| Compound | Space group | Functional | Remark | Highest phonon wavenumber at q = 0 (without LO–TO splitting) [cm^-1] |
|---|---|---|---|---|
| TaFe2SbO6 | R3 | ML-r2SCAN+U | without LO-TO splitting | 765 |
| cubic intermetallic ScAg2Al | #225 | ML-r2SCAN meta-GGA | without LO-TO splitting | 248 |